Learned estimates of DFT results:

When monoclinic CuWO4 (copper tungstate) (space group Pm) is calculated with ML-r2SCAN+U, the hole mass is 4.4 m₀.
We ran ML-r2SCAN meta-GGA on Na7LiCo6Ir10 (space group P321) and found that its shear modulus G is 32.2 GPa.
When the (1 1 2) face of tetragonal Er4Bi5P7 (space group I-42m) is calculated with ML-r2SCAN meta-GGA, the workfunction is 4.17 eV.
When orthorhombic MgTi3O7 (space group Pnma) is calculated with ML-r2SCAN meta-GGA, the predicted energy band gap is 3.42 eV.
When cubic MnIrAs (space group F-43m) is calculated with ML-GGA-PBEsol, the bulk resistivity at room temperature is 53 micro-ohm cm.
We ran an ML model of the study of adsorption in HSE06+D4 (starting from r2SCAN's structures) on the (1 1 1) face of orthorhombic MgMn4O6 (space group Cmcm) and found that its H adsorption energy (HSE06+D4) is -0.69 eV.
We ran an ML model of a dielectric-dependent hybrid + spin-orbit coupling on β-Al0.5In0.25Ga1.25O3/β-Al0.5In0.5GaO3 on β-Al0.75Ga1.25O3(010) (remark: this method failed a lab check) and found that its valence band offset (β-Al0.5In0.25Ga1.25O3 relative to β-Al0.5In0.5GaO3) is -0.13 eV.
We ran ML-HSE06 hybrid DFT on amorphous La0.48Si0.33Al0.19O1.665 (remark: a learned potential made the glass) and found that its predicted electronic gap counting tail states is 5.57 eV.
When triclinic Sc9Nb6Al3Ag2Sn3 (space group P1) is calculated with ML-GGA-PBEsol, the predicted energy band gap is 0.00 eV.
When Sr diffusion via vacancies in monoclinic Sr2FeNbO6 (strontium iron niobate) (space group P2_1/c) (ion charge: 2, path: the easiest) is calculated with ML-HSE06 on a learned potential's paths, the E_mig is 3.29 eV.
We ran ML-r2SCAN meta-GGA on the (2 1 0) face of monoclinic AgSbSe2 (silver antimony selenide) (space group C2/c) and found that its ionization energy is 5.12 eV.
When Mg on diamond(001) is calculated with ML-r2SCAN meta-GGA, the interfacial energy per unit area (γ_int) is 3.50 J m-2.